As2Gd2Ge2NbRu2Ti [I-4m2, tetragonal] was studied in ML-r²SCAN, where its E_f equals -0.87 eV atom⁻¹.
Ti7Cu16FeO32 (titanium copper iron oxide) [C2, monoclinic] was studied in ML-r2SCAN+U, where its E_f equals -1.73 eV atom⁻¹.
Within ML-r²SCAN, Cr4KMgO15Pd [P-3m1, trigonal] is found to have an E_f of -1.76 eV atom⁻¹.
Within ML-HSE06, PSc2Si3 [Imm2, orthorhombic] is found to have an E_f of -0.69 eV atom⁻¹.
the Hg-V-Y compound HgV2Y3 [P63/mmc, hexagonal] was studied in ML-r²SCAN, where its E_f equals -0.10 eV atom⁻¹.
Within ML-r2SCAN+rVV10, Ag4As2Ca6Ru3Sb4 [C2/m, monoclinic] is found to have an E_f of -0.66 eV atom⁻¹.
Within ML-r²SCAN, BaTi4(PO4)6 [R-3] is found to have an E_f of -2.88 eV atom⁻¹.
the Ca-Ir-Zn-Bi compound Ca2Ir2ZnBi3 [Cm, monoclinic] was studied in ML-r²SCAN, where its E_f equals -0.42 eV atom⁻¹.